A fitted model's guesses:

When tetragonal CsFe₂P₄ (001) [I4/mmm, no. 139] is calculated with ML-r²SCAN+rVV10, the E_surf is 0.48 J/m^2.

We ran ML-HSE06+SOC on a Cd₀.₄₃₇₅Zn₀.₅₆₂₅Se/Al₀.₉₃₇₅In₀.₀₆₂₅As heterostructure, pseudomorphic on InP(110) (remark: this method failed a lab check) and found that its VBO (Zn₀.₅₆₂₅Cd₀.₄₃₇₅Se relative to In₀.₀₆₂₅Al₀.₉₃₇₅As) is -0.63 eV.